Estimated by a model fitted to DFT

estimated r2SCAN+rVV10 gives Pnma PtSi(011) on Pm-3m YPd3(111) an interfacial work of separation of 2.99 J/m^2. estimated r2SCAN+rVV10 gives MnS (100) on top of triclinic HfZrO<sub>4</sub> (001) [baddeleyite (001)] an interfacial work of separation of 1.57 J/m^2. estimated r2SCAN+rVV10 gives P63/mmc CrSb(10-10) on P4/nmm BaZrN2(001) (remark: this method failed a lab check: work of separation) an interfacial work of separation of 0.84 J/m^2. estimated r2SCAN+rVV10 predicts that CaMg<sub>2</sub>N<sub>2</sub> (0001) on top of SrBr<sub>2</sub> (100) has an interfacial work of separation of 0.49 J/m^2. estimated r2SCAN+rVV10 predicts that P4/mmm FePt(001) on Fddd TiSi2(111) has an interfacial work of separation of 4.4 J/m^2. estimated r2SCAN+rVV10 gives Cr (110) on a VSi<sub>2</sub> (11−21) substrate (remark: this method has passed no lab check, and failed one on pairs that react) an interfacial work of separation of 4.19 J/m^2. estimated r2SCAN+rVV10 gives PdAs<sub>2</sub> (100) on top of PrCd (100) an interfacial work of separation of 2.77 J/m^2. estimated r2SCAN+rVV10 predicts that P6/mmm SrPd5(0001) on Fm-3m Th(111) has an interfacial work of separation of 4.31 J/m^2. estimated r2SCAN+rVV10 predicts that P63/mmc NbSe2(0001) on P-62m TaN(10-11) has an interfacial work of separation of 1.26 J/m^2. estimated r2SCAN+rVV10 predicts that CrB<sub>4</sub> (001) on top of Ta<sub>2</sub>GaC (0001) has an interfacial work of separation of 5.41 J/m^2. estimated r2SCAN+rVV10 gives cubic TaN (100) on top of CaTe (100) (remark: this method failed a lab check: work of separation) an interfacial work of separation of 0.78 J/m^2. estimated r2SCAN+rVV10 predicts that PbTe (111) on top of BiCuS<sub>2</sub> (100) has an interfacial work of separation of 0.43 J/m^2. estimated r2SCAN+rVV10 gives FeAs<sub>2</sub> (010) on top of Si<sub>2</sub>N<sub>2</sub>O (110) an interfacial work of separation of 1.06 J/m^2. estimated r2SCAN+rVV10 predicts that Cd (0001) on top of BeO (10-10) (remark: this method failed a lab check: work of separation) has an interfacial work of separation of 0.49 J/m^2. estimated r2SCAN+rVV10 predicts that Pd (111) on top of CuInS<sub>2</sub> (101) (remark: this method failed a lab check: work of separation) has an interfacial work of separation of 1.89 J/m^2. estimated r2SCAN+rVV10 gives cubic ZrO<sub>2</sub> (111) on top of GaF<sub>3</sub> (0001) an interfacial work of separation of 1.34 J/m^2. estimated r2SCAN+rVV10 gives CuAl (10-1) on top of LaZn<sub>5</sub> (0001) an interfacial work of separation of 2.59 J/m^2. estimated r2SCAN+rVV10 gives YB<sub>12</sub> (110) on top of Ti<sub>3</sub>AlC<sub>2</sub> (0001) an interfacial work of separation of 5.35 J/m^2. estimated r2SCAN+rVV10 gives MgSb<sub>2</sub>O<sub>6</sub> (001) on top of SnO<sub>2</sub> (100) an interfacial work of separation of 1.4 J/m^2. estimated r2SCAN+rVV10 gives P42/nmc HfO2(001) on Pnma BaH2(100) an interfacial work of separation of 1.27 J/m^2. estimated r2SCAN+rVV10 predicts that Ag (001) on a V-terminated V<sub>3</sub>Si (111) substrate (remark: this method has passed no lab check, and failed one on pairs that react) has an interfacial work of separation of 2.66 J/m^2. estimated r2SCAN+rVV10 predicts that P6/mmm ZrB2(11-20) on I4/mcm Hf2Ge(112) has an interfacial work of separation of 4.23 J/m^2. estimated r2SCAN+rVV10 gives Co<sub>2</sub>AlSi<sub>2</sub> (0001) on top of Ti<sub>4</sub>O<sub>5</sub> (101) an interfacial work of separation of 3.68 J/m^2. estimated r2SCAN+rVV10 gives Cu (111) on top of LiPd (10-11) an interfacial work of separation of 2.66 J/m^2. estimated r2SCAN+rVV10 predicts that Nb<sub>3</sub>Au (110) on top of WC (11-20) has an interfacial work of separation of 5.2 J/m^2. estimated r2SCAN+rVV10 predicts that Pm-3m TiTc(111) on P6/mmm YCu5(0001) has an interfacial work of separation of 3.47 J/m^2. estimated r2SCAN+rVV10 gives Ca (111) on top of CoSn (10-10) an interfacial work of separation of 2.15 J/m^2. estimated r2SCAN+rVV10 gives ScPd<sub>3</sub> (100) on top of Ba<sub>2</sub>OTe (001) (remark: this method failed a lab check: work of separation) an interfacial work of separation of 1.08 J/m^2. estimated r2SCAN+rVV10 predicts that Fe (110) on a MoB<sub>2</sub> (10−14) substrate (remark: this method has passed no lab check, and failed one on pairs that react) has an interfacial work of separation of 4.49 J/m^2. estimated r2SCAN+rVV10 gives Na (110) on a BaF<sub>2</sub> (111) substrate (remark: this method failed a lab check: a work of adhesion's change between two substrates) an interfacial work of separation of 0.28 J/m^2. estimated r2SCAN+rVV10 predicts that Sb<sub>2</sub>S<sub>3</sub> (101) on top of CaS (100) has an interfacial work of separation of 0.42 J/m^2. estimated r2SCAN+rVV10 gives P63/mmc Ti2GaC(0001) on P42/mnm Ti2N(110) an interfacial work of separation of 3.48 J/m^2.